Estimates, from a fitted model

# ML-estimated Debye temperature [kelvins]; ML-estimated bulk modulus [gigapascals]; ML-estimated thermal conductivity [W m⁻¹ K⁻¹]; ML-estimated average atomic volume [Å³]; ML-estimated formation enthalpy [eV/atom]
Os$_{0.2}$Ru$_{6.8}$B$_3$, 454 320 13 11.43 -0.14
Sc$_5$Cu$_2$BrO$_9$ (Pnn2, #34), 483 140 4.3 12.38 -3.03
ZnTbGe, 323 80 12 20.4 -0.71
SmAs2Pd2, 257 100 19 18.24 -0.91
CaPSi$_3$, 496 73 9 20.2 -0.45
AlNiGe, 415 130 59 14.70 -0.41
CeTe$_2$Pt, 177 65 1.3 27.0 -1.18
SmCr$_2$Ga$_6$, 329 90 12 16.85 -0.32
K$_2$Zn$_2$O$_3$, 346 65 2.8 15.73 -1.67
Y6Ru4O17, 481 180 3.9 12.17 -2.73
HfTi2Si4, 543 150 20 15.24 -0.72
Na$_8$TiP$_4$, 332 29 1.8 23.5 -0.65
CsTe2, 122 14 0.59 43.2 -0.70
Nb$_5$Fe$_2$F$_{13}$, 339 79 2.7 13.09 -2.72
CaZn (Pm$\bar{3}$m, #221), 272 34 71 26.2 -0.24
MnFe$_2$ (Fd$\bar{3}$m, #227), 445 140 18 12.14 -0.03